# Predictions of a model fitted to DFT for materials that may not exist (not simulated directly)

We ran ML-DFT-r2SCAN on the largely disordered Sr3Ir/a-ZrO2 interface (remark: a learned potential made the glass) and found that its unrelaxed work of separation is 3.3 J m⁻².